Rough figures, taken from calculations and perturbed at random

approximate HSE06 run on SiGe, ordered as zinc blende (the real alloy is random), complex of a P_Ge substitution and an O interstitial finished: binding energy (positive if they attract) (between neutral defects) = 0.5 eV
approximate HSE06 run on zinc-blende InP (space group F-43m), Se_P substitution paired with a vacancy on the indium site (remark: Se_P–v_In(+1) can rearrange into a lower defect; Se_P–v_In can rearrange into a lower defect; v_In(0) can rearrange into a lower defect; the host may rearrange around v_In(0); v_In can rearrange into a lower defect) finished: fixed-charge binding energy for Se_P(+1) + v_In(0) → Se_P–v_In(+1) = 0.41 eV
approximate r²SCAN run on AsGa, interstitial vanadium diffusion, +2 charge state, unpaired electrons: 3 finished: migration barrier in all three dimensions = 1.14 eV
approximate HSE06 run on wurtzite AlN, nearest-neighbor pair of a H atom at an interstitial site and a Zr_Al substitution finished: energy of the 0/-1 transition above the valence band top = 4.87 eV
approximate HSE06 run on monoclinic ZrO2, C in place of one O atom next to F replacing an O atom (remark: C_O–F_O(+7) may not be converged) finished: +7/+5 ionization level above the VBM = 2.64 eV
approximate r2SCAN run on wurtzite BeO, mobile interstitial Li, q = +1 finished: migration barrier (within the (0 0 1) plane) = 1.18 eV
approximate HSE06 run on LiTaO3 (space group R3c), vacancy-mediated Cl_O (V_O partner) carrying total charge +3, rhombohedral (remark: The guest and the vacancy have formal charges of one sign, so they may repel, and be kept together only by the definition) finished: energy barrier for diffusion (excluding formation) (within the (0 0 1) plane) = 1.57 eV
approximate HSE06 run on germanium, interstitial F beside N at a Ge site finished: neutral binding energy = 1.55 eV
approximate HSE06 run on 4H-SiC, complex of Al on the Si site and interstitial O finished: binding energy in the neutral charge state = 1.27 eV
approximate HSE06 run on monoclinic HfO2, nearest-neighbor pair of a missing Hf atom and a W atom occupying a Hf site (remark: W_Hf–v_Hf can rearrange into a lower defect) finished: thermodynamic -2/-3 level above the valence band = 4.14 eV
approximate HSE06 run on β-Si3N4 (space group P63/m), Si on N's site next to a vacancy of N finished: energy lowering upon pairing, Si_N(+1) + v_N(-1) → Si_N–v_N(0) = 2.18 eV
approximate r2SCAN run on MoS2, Ni_int carrying total charge 0, bulk 2H finished: migration enthalpy (within the (0 0 1) plane) = 1.69 eV
approximate HSE06 run on HfZrO4 (space group Pc), substitutional Ga on the Hf site paired with Ta on the Hf sublattice at nearest-neighbour distance, an ordered alloy finished: 0/-1 level, VBM-referenced = 5.24 eV
approximate r2SCAN run on hafnon, HfSiO4, +2 state of the Ta interstitial, unpaired electrons: 1 finished: migration energy (along [0 0 1]) = 0.17 eV
approximate HSE06 run on tetragonal GeO2, Sb_Ge substitutional defect and an empty Ge lattice site side by side (remark: the host may rearrange around Sb_Ge–v_Ge(+3); a lower state of Sb_Ge–v_Ge(+3) may be missing; v_Ge(0) can rearrange into a lower defect; the host may rearrange around v_Ge(0); v_Ge can rearrange into a lower defect) finished: energy lowering upon pairing, Sb_Ge(+1) + v_Ge(0) + 2 h⁺ → Sb_Ge–v_Ge(+3) = 1.87 eV
approximate HSE06 run on α-quartz SiO2, Hf substituting for Si as a nearest neighbour of a single K interstitial (remark: the host may rearrange around Hf_Si–K_i(-1); the host may rearrange around K_i(-1)) finished: binding energy of the pair in charge state -1 = 0.46 eV
approximate HSE06 run on silicon, Au substituting for Si paired with interstitial O finished: thermodynamic 0/-1 level above the valence band = 1.28 eV
approximate r2SCAN run on CoSi2 (space group Fm-3m), Co-site Nb with an adjacent Co vacancy, fluorite-type finished: hopping barrier for long-range diffusion (in all three dimensions) = 2.66 eV
approximate HSE06 run on corundum (Al2O3), Ti on Al's site next to interstitial H finished: complex binding energy, Ti_Al(0) + H_i(+1) → Ti_Al–H_i(+1) = 0.3 eV
approximate HSE06 run on ZrSiO4 (space group I41/amd), V_Si-H_i pair (remark: the host may rearrange around v_Si–H_i(0); the host may rearrange around v_Si(-1); v_Si can rearrange into a lower defect) finished: binding energy (positive if they attract) (v_Si(-1) + H_i(+1) → v_Si–H_i(0)) = 2.29 eV
approximate r2SCAN run on BAs, substitutional Ge on the B sublattice diffusing with a B vacancy, q = -2, zinc-blende finished: rate-limiting migration barrier (in all three dimensions) = 4.17 eV
approximate HSE06 run on monoclinic Ga2O3, S_O-Zn_Ga complex (remark: S_O–Zn_Ga(+5) can rearrange into a lower defect; S_O–Zn_Ga(+5) has rearranged away from the named sites; S_O–Zn_Ga(+5) may not be converged; the host may rearrange around S_O–Zn_Ga(+5); S_O(+4) may not be converged; the host may rearrange around S_O(+4)) finished: pair binding energy (S_O(+4) + Zn_Ga(+1) → S_O–Zn_Ga(+5)) = 3.08 eV
approximate HSE06 run on hexagonal La2O3 (space group P-3m1), single O vacancy as a nearest neighbour of Sr occupying one La site finished: binding energy of the complex formed via Sr_La(-1) + v_O(+2) → Sr_La–v_O(+1) = 0.31 eV
approximate r2SCAN run on fcc Cu, Re_Cu–V_Cu complex (remark: The lowest form has the vacancy as far from the guest as the definition allows, so they may repel, and be kept together only by the definition) finished: long-range migration barrier (in all three dimensions) = 1.76 eV